ML estimates for known or invented materials (not first-principles results).

We ran ML-r2SCAN on a film of W3Mg on HfO2 (remark: a learned potential made the glass; this method failed a lab check) and found that its effective work function (EWF) is 3.42 eV.

When a cobalt atom occupying an aluminum lattice site (Co_Al) in AlGd3O6 [Cmc2_1, orthorhombic] is calculated with ML-r²SCAN with HSE06 band edges (remark: further charges may be stable), the charge-state transition level (0/-) referenced to the VBM is 2.81 eV.

When VCoSi on ZnS(001) is calculated with ML-r2SCAN, the interface energy is 1.71 J m⁻².

When a neutral missing oxygen atom (V_O) in Bi2SrKO6 [I-42m, tetragonal] (O-rich) is calculated with ML-r2SCAN, the defect formation enthalpy ΔHf is 1.17 eV.